According to ML-DFT (r2SCAN), tetragonal CaCu2P2 (space group I4/mmm) has an electron-phonon resistivity at 300 K of 27.4 micro-ohm cm. According to ML-hybrid DFT (HSE06), amorphous Si72Ta19Y9 oxynitride with 36% N (remark: a learned potential made the glass) has an estimated band gap including tail states of 3.53 eV. At the ML-r²SCAN+rVV10 level, a-Hf-Pb-Zr-Al-O-N (cation ratio Hf:Pb:Zr:Al = 36:25:21:18, N/(N+O) = 0.07) (remark: a learned potential made the glass) shows a formation energy per atom (E_form) of -3.04 eV/atom. According to ML-hybrid DFT (HSE06), O replacing N in monoclinic C8H8Mn2N8 (space group P21/c) (remark: further charges may be stable) has a (+/0) CTL above the VBM of 2.52 eV. According to ML-hybrid DFT (HSE06), triclinic MnAs2F12 (011) (space group P-1) (from the bulk band edges) has an E_vac − E_VBM of 10.68 eV. At the ML-DFT (r2SCAN) level, tetragonal V2Au3 (space group P4/nmm) shows a Drude plasma energy ħΩ_p of 3.29 eV. According to ML-DFT (r2SCAN), orthorhombic BiVO4 (010) (space group Cmc21) (from the bulk band edges) has an E_vac − E_VBM of 7.45 eV. At the ML-DFT (r2SCAN) level, a neutral Ge monovacancy in hexagonal YGe3N5 (space group P-6m2) (in the germanium-rich limit) shows an E_form of 4.01 eV. According to ML-RPBE, orthorhombic La2Pd2Pt (103) (space group Immm) has a DFT (RPBE) adsorption energy for H* of -0.31 eV. At the ML-DFT (r2SCAN) level, trigonal AlVC (space group P3) shows a K0 of 172 GPa. At the ML-HSE06 on a learned potential's paths level, interstitial S (S_i) diffusion in cubic Mn8Te7S (space group F-43m) (path: the easiest) shows an activation barrier for hopping of 0.61 eV. According to ML-r²SCAN+U+rVV10, trigonal NiTiWO6 (0001) (space group P-31c) has an E_vac − E_VBM of 7.24 eV.